Neural-network predictions for materials that may not exist

With ML-r2SCAN+rVV10 shifted to the HSE06 gap, we obtain for C<sub>37</sub>H<sub>28</sub>O<sub>4</sub> (I-4) an Abbe no. of 21.
Calculations on Fe<sub>2</sub>Hf<sub>8</sub>NiTe<sub>8</sub> (P-43m) with ML-r2SCAN yield a Debye characteristic temperature of 255 K.
With ML-r2SCAN, we obtain for CuLaNi<sub>2</sub> (Cmmm) an ε<sub>2</sub> at 5 eV excluding the intraband (Drude) term of 6.4.
Calculations on C<sub>4</sub>Rh<sub>12</sub>V<sub>9</sub>W<sub>3</sub> (I222) with ML-r2SCAN yield a total magnetic moment per atom of 0.00 Bohr magnetons per atom.
Calculations on As<sub>2</sub>Cr<sub>2</sub>O<sub>10</sub>Zn (P2<sub>1</sub>/c) with ML-r2SCAN+U yield a pressure coefficient of the band gap dE_g/dP of -1 meV/GPa.
With ML-r2SCAN+rVV10 and r2SCAN, we obtain for AgBaScTe<sub>3</sub> (P2<sub>1</sub>/m) a total IR intensity of 1655 km/mol.
Calculations on IrO<sub>6</sub>PtSr (P312) with ML-r2SCAN yield a predicted band gap including spin-orbit coupling of 0.4 eV.
With ML-r2SCAN, we obtain for Ca<sub>6</sub>CrGa (I4/mmm) (remark: probably metallic, and in good metals electrons carry most of the heat) an amorphous limit of the lattice thermal conductivity of 0.52 W/m-K.